Approximate values from a learned model for real and hypothetical materials (not calculations):

V3Pt–GaAs(110) interface by ML-r2SCAN => interfacial energy per unit area (γ_int) 1.05 J/m2
ZrZn on CdTe(001) by ML-r2SCAN => interfacial energy per unit area (γ_int) 0.21 J/m2
Hf2Pd–AlGaSb2(001) interface by ML-r2SCAN => interfacial energy per unit area (γ_int) 0.44 J/m2
ScRh–β-Ga2O3(100) interface by ML-r2SCAN => interfacial energy per unit area (γ_int) -2.76 J/m2